Provenance: each value below was estimated by a machine-learned model emulating the named method, and none was calculated or measured. Some random noise has been added.

The ML-predicted HSE06 functional places the defect binding energy (pair and separate parts all uncharged, positive means bound) for the nearest-neighbour pair of a vacancy left by a missing Mo atom and substitutional Cr on the Mo site in monolayer MoS2 at 1.1 eV.
Here the neutral-pair binding energy (positive when the pair is more stable than its separate neutral parts) for Na at an interstitial site next to interstitial Nb in InP (F-43m) is given by ML-predicted HSE06 as about 0.81 eV.
Checked the ML-predicted HSE06 defect-pair binding energy (all species neutral, positive for attraction) for quartz-type GeO2 containing an extra Na atom between lattice sites and C occupying one O site as nearest neighbours and got about 3.1 eV.
Note on Bi at a site normally held by S immediately neighbouring a single Na interstitial in bulk 2H-MoS2: neutral-state binding energy with ML-predicted HSE06 is 1.3 eV.
In ML-predicted HSE06, the neutral-pair binding energy associated with the first-neighbour pair formed by the Au-on-Ti substitution and an empty Ti lattice site in anatase TiO2 is about 0.7 eV.
The pair dissociation energy (energy needed to split the neutral pair into isolated neutral defects) that ML-predicted HSE06 assigns to a pair of adjacent defects in monolayer WS2 comprising a single F adatom and an extra Ni atom on the monolayer is about 3.5 eV.
As for Pt occupying one In site in the first coordination shell of Te occupying one O site in bixbyite In2O3, the binding energy (drop in energy from two distant neutral defects to one neutral pair) with ML-predicted HSE06 comes out at about 0.78 eV.
At the ML-predicted HSE06 level, the defect-pair binding energy for Al2O3 (C2/m) with the Ni interstitial sitting right next to interstitial B (remark: all defects neutral) is 2.1 eV.
